Estimates for ideal, clean interfaces

formula & functional & remark & W_sep [J m⁻²] \\
\hline
Pnma LaYO3(110) on Fm-3m GeTe(110) & ML-r2SCAN+rVV10 & - & 0.7 \\
P6₃/mmc PtSb (10-10) grown on Pm-3m TmAu (110) & ML-r2SCAN+rVV10 & - & 2.11 \\
P3121 IrGe4(0001) on P6/mmm BaAg5(11-21) & ML-r2SCAN+rVV10 & - & 1.77 \\
P6₃/mmc Hf₃Al₃C₅ (0001) grown on P-4m2 AlGaAs₂ (001) [zincblende (100)] & ML-r2SCAN+rVV10 & this method failed a lab check: work of separation & 2.02 \\
R-3c LaCuO₃ (11-20) grown on Pm-3m TmIn₃ (110) & ML-r2SCAN+rVV10 & - & 3.65 \\
I4/mcm Nb5Si3(110) on C2/m ZnV2O6(201) & ML-r2SCAN+rVV10 & this method failed a lab check: work of separation & 2.97 \\
Li (110) deposited on C40-type VSi₂ (11−21) & ML-r2SCAN+rVV10 & this method has passed no lab check, and failed one on pairs that react & 1.68 \\
Pnma IrGe(101) on P4/mbm Ta3B2(111) & ML-r2SCAN+rVV10 & - & 4.5 \\